Surrogate-model predictions for real and hypothetical materials (not first-principles results):

We ran ML-r2SCAN+rVV10 on monoclinic IrSbTe (space group C2/c) and found that its vibrational free energy at 1000 K is -407 meV/atom. We ran ML-DFT-r2SCAN on tetragonal Ti3VFe2 (space group P4/mmm) and found that its vibrational free energy at 1000 K is -304 meV/atom.